Machine-learning estimates, not calculations

Crystal; Theory; Remark; Ideal work of separation [J m⁻²]
BaAg2 (011) (Imma)/ZnTiO3 (10-14) (R-3) interface; ML-r2SCAN+rVV10; this method failed a lab check: work of separation; 1
P31c Si3N4(10-10) on Pnma PrScO3(001); ML-r2SCAN+rVV10; -; 3
P-6m2 MoP(10-10) on Fddd RuGa2(010); ML-r2SCAN+rVV10; this method failed a lab check: work of separation; 2.6
Re (0001)/Ta-ended TaB2 (0001); ML-r2SCAN+rVV10; this method has passed no lab check, and failed one on pairs that react; 5.7
Ag(001) on Mo-ended Mo3Si(110) (A15 structure); ML-r2SCAN+rVV10; this method has passed no lab check, and failed one on pairs that react; 2.6
V3S (110) (I-42m)/Cu3Au (110) (Pm-3m) interface; ML-r2SCAN+rVV10; -; 2.7
Ni3P (110) (I-4)/KNO3 (11-20) (R3m) interface; ML-r2SCAN+rVV10; this method failed a lab check: work of separation; 0.6
CuInTe2 (001) (I-42d)/ScNiBi (100) (F-43m) interface; ML-r2SCAN+rVV10; -; 1.6
MoP2 (111) (Cmc21)/LaGa2 (10-11) (P6/mmm) interface; ML-r2SCAN+rVV10; -; 2.2
Rh2P (100) (Fm-3m)/TiAlN2 (110) (P4/mmm) [rock salt (100)] interface; ML-r2SCAN+rVV10; -; 3.3
Ti3AlC (100) (Pm-3m)/YB6 (111) (Pm-3m) interface; ML-r2SCAN+rVV10; -; 2.9
NaScO2 (10-14) (R-3m)/NaCl (110) (Fm-3m) interface; ML-r2SCAN+rVV10; -; 0.4
CuAl (11-2) (C2/m)/Ta3B2 (110) (P4/mbm) interface; ML-r2SCAN+rVV10; -; 4.1
Cu (001)/SrSnO3 (001); ML-r2SCAN+rVV10; this method failed a lab check: a work of adhesion's change between two substrates; 1.6
Sb (0001)/Ti-ended Ti2GaC (0001); ML-r2SCAN+rVV10; this method has passed no lab check, and failed one on pairs that react; 2.2
BiPO4 (10-10) (P3121)/La2O3 (0001) (P-3m1) interface; ML-r2SCAN+rVV10; -; 1.1